Properties predicted by machine learning for materials that may not exist (not calculations)

ML-HSE06 hybrid DFT predicts that CaNiSnN2 in R3m has a predicted E_g^dir of 1.7 eV.

ML-HSE06 hybrid DFT gives AcY3Ga4O12 in Pm a predicted E_g^dir of 5.6 eV.

ML-HSE06 hybrid DFT predicts that CsN3 in I4/mcm has a predicted E_g^dir of 5.6 eV.

ML-HSE06 hybrid DFT predicts that RbBe2Si7Te14As in Pm has a predicted E_g^dir of 1.7 eV.

ML-r²SCAN+rVV10 predicts that CoSn(PO4)2 in P2_1/m has a predicted E_g^dir of 1.9 eV.

ML-r2SCAN meta-GGA gives BaFe2SnSe6 in C2/c a predicted E_g^dir of 0.8 eV.

ML-r²SCAN+rVV10 gives Cs3YAc2Se6 in C2/m a predicted E_g^dir of 2.8 eV.

ML-HSE06 hybrid DFT gives NiCdMnMo4B7N7Se2S6Br6 in P3 a predicted E_g^dir of 1.7 eV.

ML-HSE06 hybrid DFT predicts that Ac3O4F in R-3m has a predicted E_g^dir of 5.0 eV.

ML-r²SCAN+U gives Ba2MgPuO6 in Fm-3m a predicted E_g^dir of 1.4 eV.

ML-HSE06 hybrid DFT predicts that NiInS2F in R3m has a predicted E_g^dir of 2.6 eV.

ML-HSE06 hybrid DFT predicts that Ca6Be2In4Ga3AgTe19 in P2_1/m has a predicted E_g^dir of 1.4 eV.